Surrogate-model predictions

{"compound": "Au (100)/Zr5Al3C (10-11) interface", "method": "estimated r2SCAN+rVV10", "interface separation energy [J/m^2]": 3.5}
{"compound": "PmPo (100)/Ta (100) interface", "method": "estimated r2SCAN+rVV10", "interface separation energy [J/m^2]": 2.44}
{"compound": "Pm-3m Na3OCl(110) on Cc Cu2GeSe3(010)", "method": "estimated r2SCAN+rVV10", "interface separation energy [J/m^2]": 0.79}
{"compound": "C2/m NbSb2(20-1) on P-3m1 Ta2C(01-11)", "method": "estimated r2SCAN+rVV10", "interface separation energy [J/m^2]": 2.5}